Estimated by a model fitted to DFT

When Al2O3 (0001) (R-3c) covered by LaRh (010) (Cmcm) is calculated with ML-r²SCAN+rVV10 (remark: this method failed a lab check: work of separation), the interface separation energy is 2.27 J/m².
We ran ML-r²SCAN+rVV10 on CuAl2 (110) (I4/mcm) covered by Sr2Nb5O9 (001) (P4/mmm) and found that its interface separation energy is 1.6 J/m².
When NbB2 (10-11) (P6/mmm) covered by MgPd (110) (Pm-3m) is calculated with ML-r²SCAN+rVV10, the interface separation energy is 2.62 J/m².
We ran ML-r²SCAN+rVV10 on BiOCl (001) (P4/nmm) covered by ZnAs2 (100) (P2_1/c) and found that its interface separation energy is 0.34 J/m².
When TaS2 (0001) (P6_3/mmc) covered by PdTe (10-10) (P6_3/mmc) is calculated with ML-r²SCAN+rVV10, the interface separation energy is 0.37 J/m².
We ran ML-r²SCAN+rVV10 on FeRh (110) (Pm-3m) covered by ThP (100) (Fm-3m) and found that its interface separation energy is 2.32 J/m².
We ran ML-r²SCAN+rVV10 on PtSi (100) (Pnma) covered by V3Sb (100) (Pm-3n) and found that its interface separation energy is 3.36 J/m².
When CaMg2Sb2 (0001) (P-3m1) covered by Mg3Sb2 (10-11) (P-3m1) is calculated with ML-r²SCAN+rVV10, the interface separation energy is 0.99 J/m².